# Output of a DFT surrogate for materials that may not exist

We ran ML-r2SCAN+U on a (100)-oriented surface of tetragonal VCoO4 (space group I41/amd) and found that its ionization potential is 7.76 eV.

When the (001) surface of Sr10As2S7 (space group C2/m) is calculated with ML-r²SCAN, the surface energy is 0.62 J/m2.

We ran ML-r²SCAN on IrGe (space group P213) and found that its mean linear thermal expansion at 300 K is 8.5 ppm/K.

When PaF4 (space group I41/amd) is calculated with ML-HSE, the electronic permittivity is 2.69.